- La3B2N4 (Immm, no. 71), neutral B monovacancy, B-rich conditions: ML-r²SCAN ΔE_f 3.2 eV
- Ag3Au (R-3m, no. 166), neutral Ag monovacancy, Ag-rich conditions: ML-r²SCAN ΔE_f 0.7 eV
- Nb6LiC5O2 (R-3m, no. 166), neutral O monovacancy, O-rich conditions: ML-GGA-PBEsol ΔE_f 4.2 eV
- Cr2TlNa2RbO8 (C2, no. 5), neutral O monovacancy, O-rich conditions: ML-r2SCAN+U ΔE_f 3.4 eV
- YS (Fm-3m, no. 225), neutral S monovacancy, S-rich conditions: ML-r2SCAN+rVV10 ΔE_f 4.7 eV
- Cu5Ga4 (P-1), neutral Cu vacancy, Cu-rich: ML-r²SCAN ΔE_f 0.2 eV
- Co3Y3Si7 (Amm2, no. 38), neutral Si monovacancy, Si-rich conditions: ML-r²SCAN ΔE_f 1.4 eV
- AlNb2C (P63/mmc, no. 194), neutral Nb monovacancy, Nb-rich conditions: ML-r²SCAN ΔE_f 3.9 eV
- AlNi4Y2Si3 (P-4m2, no. 115), neutral Y monovacancy, Y-rich conditions: ML-r²SCAN ΔE_f 4.6 eV
- PbHfO3 (I4/m), neutral O vacancy, O-rich: ML-r²SCAN ΔE_f 4.9 eV
- BiKTe2 (R-3m, no. 166), neutral Te monovacancy, Te-rich conditions: ML-r2SCAN+rVV10 ΔE_f 2.3 eV
- Y3C2 (R-3m, no. 166), neutral Y monovacancy, Y-rich conditions: ML-r²SCAN ΔE_f 3.9 eV
- La2AlN3 (P63/mcm, no. 193), neutral N monovacancy, N-rich conditions: ML-r²SCAN ΔE_f 2.6 eV
- Mn26Pd27Ti25 (R3, no. 146), neutral Ti monovacancy, Ti-rich conditions: ML-r²SCAN ΔE_f 1.1 eV
- Mg2GeS4 (I-4, no. 82), neutral S monovacancy, S-rich conditions: ML-r2SCANh ΔE_f 2.5 eV
- Ga16Pt7Hf6 (Fm-3m, no. 225), neutral Ga monovacancy, Ga-rich conditions: ML-r²SCAN ΔE_f 0.3 eV
- Ta2K4S11 (P-1, no. 2), neutral Ta monovacancy, Ta-rich conditions: ML-r2SCAN+rVV10 ΔE_f 5.5 eV
- Sn3Te2Se (C2/c, no. 15), neutral Se monovacancy, Se-rich conditions: ML-r2SCAN+rVV10 ΔE_f 2.3 eV
- Cu7Ta14Zr3Ge2C9 (P1, no. 1), neutral C monovacancy, C-rich conditions: ML-r²SCAN ΔE_f 2.1 eV
- Se3GeO8 (P1, no. 1), neutral Ge monovacancy, Ge-rich conditions: ML-r²SCAN ΔE_f 8.2 eV
- Be24C9As4 (I4/m, no. 87), neutral As monovacancy, As-rich conditions: ML-r²SCAN ΔE_f 4.0 eV
- TiBaN2 (P4/nmm, no. 129), neutral Ba monovacancy, Ba-rich conditions: ML-r²SCAN ΔE_f 5.1 eV
- Ga4Al11Nb (Fd-3m, no. 227), neutral Nb monovacancy, Nb-rich conditions: ML-r²SCAN ΔE_f 2.4 eV
- Nb8BaO14 (Pbam, no. 55), neutral O monovacancy, O-rich conditions: ML-r²SCAN ΔE_f 5.2 eV